These calculated values have been blurred a little, so none is exact

- monoclinic HfO2 (P2_1/c, #14), complex of a S substitutional on O and a Sr substitutional on Hf: approximate DFT-HSE06 transition level (+2/0) above Ev 1.79 eV
- β-Si3N4, complex of a C substitutional on Si and a Si vacancy: approximate DFT-HSE06 (remark: C_Si–v_Si(+1) can rearrange into a lower defect; the host may rearrange around C_Si–v_Si(+1); C_Si–v_Si can rearrange into a lower defect) donor level (+1/0) above Ev 0.96 eV
- diamond cubic Si (Fd-3m, #227), complex of a substitutional In impurity and a substitutional Te impurity: approximate DFT-HSE06 donor level (+1/0) above Ev 0.89 eV
- wurtzite GaN (P6_3mc, #186), complex of a F substitutional on N and a F substitutional on N: approximate DFT-HSE06 transition level (+2/0) above Ev 2.29 eV